Properties predicted by machine learning for materials that may not exist

1. AgAl2AsSe2 in #119: ML-hybrid DFT (HSE06) high-frequency dielectric constant 6.42
2. Na2BaCr2O8 in #146: ML-hybrid DFT (HSE06) high-frequency dielectric constant 2.99
3. KTmNbBrO4 in #221: ML-r2SCANh high-frequency dielectric constant 3.54
4. MnTe6O13 in #166: ML-r2SCAN+U and HSE06 high-frequency dielectric constant 4.41